The following values are all machine-learning estimates of the named functional's results, rather than calculations or measurements. Some random noise has been added.

The neutral complex binding energy for the nearest-neighbour pair of the Pd_i defect and Y occupying one Ge site in Ge, according to surrogate HSE06, is 2.3 eV.
Result for the ScB12 (relaxed from COD 1511397)/Si(001) heterointerface hosting interstitial vanadium (remark: an idealized interface), surrogate r2SCAN level, minimum segregation energy (interface minus semiconductor interior, at the most favourable site): -2.64 eV.
Checked the surrogate r2SCAN interface segregation energy (referenced to the dopant inside the semiconductor, negative if the best interface site attracts it) for interstitial Fe at the interface that Si(111) forms with CaGe2 (remark: an idealized interface) and got about -0.8 eV.
The value we adopt for the surrogate r2SCAN segregation energy (energy change on moving the dopant from inside the semiconductor to its most stable interface site) of substitutional Se where amorphous Si0.7Ge0.3O2 meets Si(001) (remark: an idealized interface; a learned potential made the glass) is -1.74 eV.
For an interface between CoSi and SiGe(001) containing the Pd interstitial (remark: an idealized interface), the segregation energy at the surrogate r2SCAN level of theory is -1.8 eV.
For the segregation energy (negative when the best interface site is more stable than a site inside the semiconductor) for the Cl_i defect located at the Si(001)/CaAl2 boundary (remark: an idealized interface), the surrogate r2SCAN value is -3.8 eV.
With exchange and correlation described by surrogate HSE06, the interstitial trapping energy (energy before capture minus energy after, neutral charge states throughout) for the defect in Ge (Fd-3m) made by adding a single Hf interstitial to the SbV cluster is about 2.74 eV.
The surrogate HSE06 result for the neutral complex binding energy of the first-neighbour pair formed by substitutional S on the Si site and an extra Li atom between lattice sites in silicon is about 0.61 eV.
For a film of Sb(0001) on Ni2Si(100) (Co2Si structure) with 1.50 ML of H at the interface (remark: not checked against measurements), surrogate r2SCAN gives the relaxed separation energy per unit area as about 0.30 J/m².
Surrogate r2SCAN puts the minimum segregation energy (interface minus semiconductor interior, at the most favourable site) for the Pt2Si/Si(111) heterointerface hosting Zn substituting for Si (remark: an idealized interface) at -0.6 eV.
In this work, the segregation energy (minimum dopant energy over interface sites minus its energy within the semiconductor) for Bi at a site normally held by Si located at the Si(001)/Pt5Ga3 boundary (remark: an idealized interface) at the surrogate r2SCAN level is -1.1 eV.
For Ru at an interstitial site at the buried interface of PtSn (relaxed from COD 1539840)-covered Si(110) (remark: an idealized interface), surrogate r2SCAN gives the segregation energy (negative when the best interface site is more stable than a site inside the semiconductor) as -2.2 eV.
Going by surrogate HSE06, the complex binding energy (sum of the two neutral formation energies minus that of the neutral pair) for the Ba-on-Al substitution as a nearest neighbour of one C atom in an interstitial position in θ-Al2O3 should be 3.2 eV.
This section concerns a film of NiAl(110) on baddeleyite-type HfO2(111) with Mg at a dose of 5.5e14 cm^-2 at the interface (remark: not checked against measurements), whose relaxed interfacial work of separation in surrogate r2SCAN is 0.9 J/m².
Next is the Sn_In substitutional defect and the N_P substitutional defect on neighbouring sites in zinc-blende InP, where surrogate HSE06 puts the neutral-pair binding energy (positive when the pair is more stable than its separate neutral parts) at 0.0 eV.
